| Crystal | Space group | Method | Plasma energy ħω_p [eV] |
|---|---|---|---|
| Mg₃TaNb₅GeW₂Au₄ | R3̄m, rhombohedral | ML-r2SCAN | 2.73 |
| Zr₂In₃ | Fdd2, orthorhombic | ML-r2SCAN | 2.85 |